Approximate values from a learned model for possibly hypothetical materials (not first-principles results):

Q: What does ML-r²SCAN give for Fr2ThO3 (space group C2/m)?
A: The mh is 2.32 m_0.